Q: What does ML-r2SCAN give for the (110) surface of Hf2ReZn [Fm-3m]?
A: The adsorption energy of H by r2SCAN is -1.19 eV.

Task: estimate the ML-r2SCAN result for a neutral fluorine monovacancy in Na₃Ca₄(N₃)₃F₈ [C2/m, monoclinic] (F-rich limit).
Answer: formation energy 6.14 eV

Task: estimate the ML-r²SCAN+rVV10 result for Bi3ScO7 [C2221].
Answer: shear modulus 57 GPa

Q: What does ML-r2SCAN give for Zr₂Co₂Si₂CN [P2₁, monoclinic]?
A: The shear modulus is 114 GPa.

Task: estimate the ML-r2SCAN result for the (111) face of Ba₂SrCaO₄ [P2/m, monoclinic].
Answer: surface energy 0.47 J/m²

Task: estimate the ML-HSE06 on a learned potential's paths result for magnesium vacancy (v_Mg) diffusion in MgV₂O₄ [I4₁/a, tetragonal] (ion charge: 2, path: the easiest).
Answer: migration barrier 0.56 eV

Task: estimate the ML-r2SCAN result for Nb₆Si₄PC₇ [P4̄3m, cubic].
Answer: predicted band gap 0.00 eV

Task: estimate the ML-r²SCAN+rVV10 with HSE06 band edges result for R-3m RbHoSe2(0001) on Pmc21 AlInN2(110) [wurtzite (10-10)] (remark: 4f levels left out).
Answer: valence offset (film less substrate) 2.20 eV